Machine-learning estimates, not calculations

ML-estimated r2SCAN+rVV10 run on R-3m PdCoO2(01-15)/R-3 CaSnO3(0001) (remark: this method failed a lab check: work of separation) finished: work of separation = 1.32 J/m²
ML-estimated r2SCAN+rVV10 run on P4/nmm ZrSiSe(001) on I-42d SiO2(001) (remark: this method failed a lab check: work of separation) finished: work of separation = 0.86 J/m²
ML-estimated r2SCAN+rVV10 run on Fm-3m ZrO2(110)/Pbca HfO2(010) finished: work of separation = 2.11 J/m²
ML-estimated r2SCAN+rVV10 run on Pt3Sn(111)/MgB2(10−11) (remark: this method has passed no lab check, and failed one on pairs that react) finished: work of separation = 2.88 J/m²